Estimates for ideal, clean interfaces

| crystal | functional | remark | separation work [J/m^2] |
|---|---|---|---|
| Pm-3n Mo3Ga(110) on Fd-3m Fe3O4(110) | ML-predicted r²SCAN+rVV10 | - | 3.38 |
| Pd₃Te₂(110) grown on NaHoS₂(0001) | ML-predicted r²SCAN+rVV10 | this method failed a lab check: work of separation | 0.69 |